Machine-learning estimates, not calculations

formula, space group, case, method, remark, result
diamond-cubic Ge, -, C at a site normally held by Ge next to a single Cr interstitial, ML-estimated HSE06, shallow levels aren't counted, ε(+1/0) above the valence band maximum 0.49 eV
SnO, P4/nmm, "Zr_i in charge state +2, tetragonal", ML-predicted r2SCAN, -, migration barrier 1.11 eV
BN, -, "-1 state of the Bi interstitial, hexagonal", estimated r2SCAN, -, long-range migration barrier 0.36 eV
tetragonal SrTiO3, -, nearest-neighbor pair of Al at a Sr site and an Ag atom occupying a Sr site, ML-HSE06, shallow levels aren't counted, energy of the +1/0 transition above the valence band top 0.65 eV
WS2, -, "Re interstitial in charge state +3, bulk 2H", surrogate r2SCAN, -, diffusion barrier 1.24 eV
β-Ga2O3, -, C occupying one O site paired with an interstitial Co atom at nearest-neighbour distance, ML-estimated HSE06, shallow levels aren't counted, "+6/+5 level, VBM-referenced 1.53 eV"
HfZrO4, Pc, "Lu on Zr's site next to Zr on O's site, an ordered alloy", ML-estimated HSE06, -, reaction energy gain for Lu_Zr(-1) + Zr_O(+2) → Lu_Zr–Zr_O(+1) 0.74 eV
cubic ZnSe, -, nearest-neighbour pair of the C_Se substitutional defect and P occupying one Se site, estimated HSE06, -, energy gain upon C_Se(0) + P_Se(-1) → C_Se–P_Se(-1) 0.57 eV